Surrogate-model predictions:

Yb5Cu3O12 (Pc)
functional: ML-r²SCAN+U
enthalpy of formation: -2.40 eV/atom